# Values estimated by a neural network for possibly hypothetical materials (not simulated directly)

[ML-r2SCAN+rVV10] ordered Cd₀.₅Mg₀.₅Cl₂ (001) in P4̄2m: valence band maximum below the vacuum level = 8.3 eV
[ML-r2SCAN meta-GGA] MgCoIO6 in P312, (2-1-12) surface: valence band maximum below the vacuum level = 6.8 eV
[ML-r2SCAN meta-GGA] Bi1 F4 K1 (111) in Pnma: valence band maximum below the vacuum level = 7.2 eV
[ML-r2SCAN meta-GGA] Ga12 O17 (201̄) in C2/m: valence band maximum below the vacuum level = 7.4 eV
[ML-r2SCAN meta-GGA] F6 Rb3 Tb1 (102̄) in P2₁/c (remark: 4f levels left out): valence band maximum below the vacuum level = 6.8 eV
[ML-r2SCAN meta-GGA] Ca2 F4 H1 Mn1 N1 Sr1 (0001) in R3̄m: valence band maximum below the vacuum level = 3.9 eV
[ML-r2SCAN+rVV10] Ge1 Mg3 S7 Sn1 (111) in Fd3̄m: valence band maximum below the vacuum level = 5.8 eV
[ML-r2SCAN+rVV10] MgGe4C4O in R3m, (11-20) surface: valence band maximum below the vacuum level = 5.1 eV
[ML-r2SCAN meta-GGA] As1 Li3 O4 (201) in Pnma: valence band maximum below the vacuum level = 6.4 eV
[ML-r2SCAN+rVV10] CsTcO4 in Pbcn, (010) surface: valence band maximum below the vacuum level = 7.6 eV
[ML-r2SCAN+rVV10] NaBaBP2 in Fmmm, (011) surface: valence band maximum below the vacuum level = 3.7 eV
[ML-r2SCAN+rVV10] Cl4 I2 Pb1 Sn1 Tl2 (100) in P2₁/c: valence band maximum below the vacuum level = 5.9 eV
[ML-r2SCAN+D4] I1 La4 S4 Sb1 (301̄) in C2/c: valence band maximum below the vacuum level = 4.4 eV
[ML-r2SCAN meta-GGA] Ag3BiSb2S6 in P-1, (111) surface: valence band maximum below the vacuum level = 5.2 eV
[ML-r2SCAN+rVV10] S1 Se1 Sn1 (100) in P2₁/c: valence band maximum below the vacuum level = 6.5 eV
[ML-r2SCAN+rVV10] Cd6 Cs2 Se7 (100) in P4̄2₁m: valence band maximum below the vacuum level = 5.2 eV